Estimates, from a fitted model

# ML-estimated Debye temperature θ_D [kelvin]
Mn2.15Ir5Si0.8B1.2 | 293
ZrFeP | 468
Pd2.672Ir0.192Au0.288Sn0.848 | 247
K2.1Zn1.03Ge0.42Si0.486Al0.054Se4 | 195
Cu2Pt | 317
Cu2.98Ag0.02SbSe4 | 237
Pbcn Ni2C | 445
TmCoB2 | 517
Pm-3m Pt1.16Co0.84 | 308
ScB12Os4 | 608
P213 GeIr0.6Rh0.48 | 286
Ti3Bi5 | 193
W3.53Re1.47Si3 | 354
Zn11P8Rh18 | 329
ZrCuCl2 | 274
HfPt2 | 243
HfAlB2 | 604
CoCl3 | 228
Yb2AlNi9 | 358
Hf2Ag | 246
Hf0.62Pt0.38Se2 | 196
HfAlPd1.5Pt0.5 | 179
Ta5Ge4Cu4 | 345
TbGaAu2 | 175